Throughout this document, values are a machine-learned model's estimates of what the named functional would produce, not calculations or measurements. Some random noise has been added.

The entry for a single Mg atom replacing Si in the interfacial region of Ru/Si(111) (remark: an idealized interface) records the ML-estimated r2SCAN bulk-to-interface segregation energy as -3.2 eV.
We report the ML-estimated r2SCAN segregation energy (negative when the best interface site is more stable than a site inside the semiconductor) for a single S interstitial at the buried interface of Ti3Pt5-covered Si(111) (remark: an idealized interface) as -1.48 eV.
The predicted energy of segregation (dopant at the optimal interface site minus dopant in the semiconductor) for B on a host lattice site where Yb3Ge5 meets Ge(001) (remark: an idealized interface), using ML-estimated r2SCAN, is -0.4 eV.
Within ML-estimated r2SCAN, the segregation energy (final minus initial energy as the dopant leaves the semiconductor interior for the best interface site) for Ga at a site normally held by Si at the Si(001) face beneath a layer of Pt3Pb (remark: an idealized interface) comes to about -1.0 eV.
Using ML-estimated r2SCAN, we find that the segregation energy (minimum dopant energy over interface sites minus its energy within the semiconductor) for the Ag_i defect in the interfacial region of ScAl3 (Cu3Au type)/SiGe(001) (remark: an idealized interface) is about -2.7 eV.
For Pd3Sn (relaxed from COD 9004160) on SiGe(001) with a single Na interstitial at the interface (remark: an idealized interface), the segregation energy (best interface site versus semiconductor bulk, negative values favour pile-up) expected from ML-estimated r2SCAN is -0.7 eV.
In this work, the solute segregation energy (energy with the dopant at its preferred interface site less that with it in the semiconductor) for the Hf3Si2 (U3Si2 type)/Si(111) heterointerface hosting a single Mn interstitial (remark: an idealized interface) at the ML-estimated r2SCAN level is -2.8 eV.
The segregation energy per atom (most stable interface position minus a position inside the semiconductor) that ML-estimated r2SCAN assigns to a single C atom replacing Si at the interface of SiGe(001) with an overlayer of amorphous Ti0.8Si0.2O2 (remark: an idealized interface; a learned potential made the glass) is -1.31 eV.
The dopant segregation energy that ML-estimated r2SCAN assigns to one Ga atom in place of a host Si atom at the interface of Sr on Si(111) (remark: an idealized interface) is -1.02 eV.
As for a single N interstitial at the buried interface of Zr3Si2-covered Ge(111) (remark: an idealized interface), the segregation energy with ML-estimated r2SCAN comes out at -3.52 eV.
